Surrogate-model predictions for known or invented materials (not first-principles results).

1. La₃SnNSe (P2₁/m): ML-r2SCAN+rVV10 imaginary dielectric function ε2 (interband only) at 1.5 eV 8
2. SrPtSn₂ (Cmcm): ML-DFT-r2SCAN imaginary dielectric function ε2 (interband only) at 1.5 eV 14
3. Mn₂Ni₄SnRh₃ (Imm2): ML-DFT-r2SCAN imaginary dielectric function ε2 (interband only) at 1.5 eV 32
4. Ca₃Ga₂Ni₂SnAu (Pm): ML-DFT-r2SCAN imaginary dielectric function ε2 (interband only) at 1.5 eV 20
5. YRhAl₃ (Pnma): ML-DFT-r2SCAN imaginary dielectric function ε2 (interband only) at 1.5 eV 20
6. Na₈PtIn₂ (R3̄m): ML-DFT-r2SCAN imaginary dielectric function ε2 (interband only) at 1.5 eV 16
7. Ti₃IrPd₂ (Cmmm): ML-DFT-r2SCAN imaginary dielectric function ε2 (interband only) at 1.5 eV 27
8. Sr₄BP (P3m1): ML-r2SCAN+rVV10 imaginary dielectric function ε2 (interband only) at 1.5 eV 6.2